{"formula": "1L-PdS2 contacted by rhodium (111)", "xc": "ML-r2SCAN+rVV10 with HSE06 band edges", "remark": "this method failed a lab check", "Schottky barrier Φ_n [eV]": 0.8}
{"formula": "1L-HfSe2 contacted by yttrium (0001)", "xc": "ML-r2SCAN+rVV10 with HSE06 band edges", "remark": "this method failed a lab check", "Schottky barrier Φ_n [eV]": 0.2}
{"formula": "1L-α-In2Se3 (octahedral indium down) contacted by tantalum disulfide", "xc": "ML-r2SCAN+rVV10 with HSE06 band edges", "remark": "this method failed a lab check", "Schottky barrier Φ_n [eV]": 0.6}
{"formula": "1L-PbI2 contacted by dicalcium nitride", "xc": "ML-r2SCAN+rVV10 with HSE06 band edges", "remark": "this method failed a lab check", "Schottky barrier Φ_n [eV]": 0.9}
{"formula": "1L-BiOBr contacted by nickel (100)", "xc": "ML-r2SCAN+rVV10 with HSE06 band edges", "remark": "this method failed a lab check", "Schottky barrier Φ_n [eV]": -0.5}
{"formula": "1L-ZrS3 contacted by lead (100)", "xc": "ML-r2SCAN+rVV10 with HSE06 band edges", "remark": "this method failed a lab check", "Schottky barrier Φ_n [eV]": 0.1}
{"formula": "1L-WSi2N4 contacted by titanium nitride (100)", "xc": "ML-r2SCAN+rVV10 with HSE06 band edges", "remark": "this method failed a lab check", "Schottky barrier Φ_n [eV]": 0.1}
{"formula": "1L-WSSe (Se side down) contacted by HfSiS", "xc": "ML-r2SCAN+rVV10 with HSE06 band edges", "remark": "this method failed a lab check", "Schottky barrier Φ_n [eV]": 1.5}
{"formula": "1L-PtTe2 contacted by Ti2CCl2", "xc": "ML-r2SCAN+rVV10 with HSE06 band edges", "remark": "this method failed a lab check", "Schottky barrier Φ_n [eV]": 0.8}
{"formula": "1L-SnS contacted by rhodium ditelluride", "xc": "ML-r2SCAN+rVV10 with HSE06 band edges", "remark": "this method failed a lab check", "Schottky barrier Φ_n [eV]": 1.5}
{"formula": "1L-α-In2Se3 (octahedral indium down) contacted by palladium (110)", "xc": "ML-r2SCAN+rVV10 with HSE06 band edges", "remark": "this method failed a lab check", "Schottky barrier Φ_n [eV]": -0.2}
{"formula": "1L-GaTe contacted by tantalum carbide (100)", "xc": "ML-r2SCAN+rVV10 with HSE06 band edges", "remark": "this method failed a lab check", "Schottky barrier Φ_n [eV]": 0.3}